Learned estimates of DFT results (not simulated directly)

Calculations on a (103) slab of TeO3 (tellurium trioxide) (P4/nmm) (from the bulk band edges) with ML-HSE06 hybrid DFT yield a VBM depth below vacuum of 10.03 eV.

Calculations on the (110) surface of SeO2 (Pmc21) (from the bulk band edges) with ML-HSE06 hybrid DFT yield a VBM depth below vacuum of 8.41 eV.

Calculations on AsPRuSi(100) (Pnma) (from the bulk band edges) with ML-HSE06 hybrid DFT yield a VBM depth below vacuum of 5.38 eV.

Calculations on LaSe6Y3(103) (P-4m2) (from the bulk band edges) with ML-HSE06 hybrid DFT yield a VBM depth below vacuum of 5.58 eV.